Estimates for ideal, clean interfaces

Formula & Functional & Remark & Result \\
\hline
Fddd TiSi2(111) on P4/mmm TiAl(101) & ML-estimated r2SCAN+rVV10 & - & work of separation (WoS) 2.95 J m-2 \\
tetragonal TiSb$_2$(101) covered by hexagonal Zr$_5$Si$_3$(10$\bar{1}$0) & ML-estimated r2SCAN+rVV10 & - & work of separation (WoS) 2.9 J m-2 \\
tetragonal Sr$_4$As$_2$O(101) covered by orthorhombic PtGe(101) & ML-estimated r2SCAN+rVV10 & this method failed a lab check: work of separation & work of separation (WoS) 1.49 J m-2 \\
Nb(110) on CaMoO4(112) (scheelite structure) & ML-estimated r2SCAN+rVV10 & this method failed a lab check: a work of adhesion's change between two substrates & interfacial cleavage energy 2.02 J m-2 \\
fcc Rh(111) covered by cementite-type Cr$_3$C(001) & ML-estimated r2SCAN+rVV10 & - & work of separation (WoS) 5.97 J m-2 \\
P4/mmm NbRu(111) on Pm-3m ThRh3(100) & ML-estimated r2SCAN+rVV10 & - & work of separation (WoS) 5.47 J m-2 \\
γ-Sr$_2$GeSe$_4$(010) covered by cubic CdS(110) & ML-estimated r2SCAN+rVV10 & - & work of separation (WoS) 0.82 J m-2 \\
P63/mcm Zr5Al3C(10-11) on R-3m RbTbS2(10-14) & ML-estimated r2SCAN+rVV10 & this method failed a lab check: work of separation & work of separation (WoS) 1.48 J m-2 \\
rhombohedral B$_{13}$C$_2$(01$\bar{1}$5) covered by rock-salt ThSe(100) & ML-estimated r2SCAN+rVV10 & - & work of separation (WoS) 3.79 J m-2 \\
tetragonal YSi$_2$(101) covered by orthorhombic BaAg$_2$(011) & ML-estimated r2SCAN+rVV10 & - & work of separation (WoS) 1.3 J m-2 \\
orthorhombic YCuS$_2$(001) covered by rhombohedral NaLuS$_2$(0001) & ML-estimated r2SCAN+rVV10 & - & work of separation (WoS) 0.66 J m-2 \\
zircon-type TbVO$_4$(110) covered by cubic TaN(100) & ML-estimated r2SCAN+rVV10 & this method failed a lab check: work of separation & work of separation (WoS) 1.62 J m-2 \\
L10 NbIr(110) covered by orthorhombic Ru$_5$Si$_3$(110) & ML-estimated r2SCAN+rVV10 & - & work of separation (WoS) 5.74 J m-2 \\
I41/amd Sn(100) on P6/mmm HfB2(0001) & ML-estimated r2SCAN+rVV10 & - & work of separation (WoS) 3.21 J m-2 \\
Os(0001) on ZrO2(111) (baddeleyite structure) & ML-estimated r2SCAN+rVV10 & this method failed a lab check: a work of adhesion's change between two substrates & interfacial cleavage energy 1.56 J m-2 \\
wurtzite CuI(0001)B covered by hcp Os(0001) & ML-estimated r2SCAN+rVV10 & this method failed a lab check: work of separation & work of separation (WoS) 1.68 J m-2 \\